Compound, Space group, System, Method, Remark, Result
FeY2Si2(010) surface, "C2/m, #12", -, ML-DFT-r2SCAN, -, WF 3.67 eV
InAs(110)/HfNi2Si2 interface, -, -, ML-DFT-r2SCAN, -, interfacial energy 1.12 J/m2
BiY3Se6, "Cmc2_1, #36", -, ML-r2SCAN+rVV10, -, estimated bandgap 1.45 eV
MnCd3S4(102) surface, "I-42m, #121", -, ML-DFT-r2SCAN, -, ionization potential 6.02 eV
"interface between crystalline Ti3MoC4 and a-HfSiO4, interfacial oxygen 2 nm⁻²", -, -, ML-DFT-r2SCAN, a learned potential made the glass; this method failed a lab check, effective work function (EWF) 5.63 eV
InAl3As4, P-43m, Sn on In's site, ML-r2SCAN with HSE06 band edges, further charges may be stable, (0/1+) donor level above the valence band 2.04 eV
non-crystalline 61.3GeO2–22.7Ga2O3–16ZrO2 (mol%), -, -, ML-DFT-r2SCAN, a learned potential made the glass, DC dielectric constant 10.2
platinum containing dissolved indium at 400 kelvin, -, -, ML-DFT-r2SCAN, -, Gibbs free energy of grain boundary segregation -0.22 eV
Al0.6875Ga0.3125P0.625Sb0.375/In0.5Ga0.5P on InP(001), -, -, ML-HSE06 + SOC, this method failed a lab check, band offset VBM(first layer) − VBM(second layer) 0.28 eV
Co(0001) deposited on X2 oxyorthosilicate-type Y2SiO5(001), -, -, ML-r2SCAN+rVV10 with HSE06 band edges, -, n-type barrier height 3.24 eV
W9Sn4Ag6Ca2(100) surface, "Imm2, #44", -, ML-DFT-r2SCAN, -, WF 4.03 eV
β-Al1.5Ga0.5O3/β-Al0.75In0.5Ga0.75O3 on β-In0.25Ga1.75O3(010), -, -, an ML model of a dielectric-dependent hybrid + SOC, this method failed a lab check, band offset VBM(first layer) − VBM(second layer) -0.13 eV
Sc6Pt5Ag, Immm, (001) surface, ML-DFT-r2SCAN, -, WF 3.54 eV
Pt2Hg2O7, "Fd-3m, #227", -, ML-DFT-r2SCAN, -, G 78 GPa
ZrRbS2F, "P2_1/m, #11", -, ML-DFT-HSE06, -, estimated bandgap 2.63 eV
AlAsO4, "Cmmm, #65", -, "ML-r2SCAN, quasi-harmonic to first order", -, direction-averaged linear expansion coefficient α_L(300 K) computed with the r2SCAN functional 5.8 ppm/K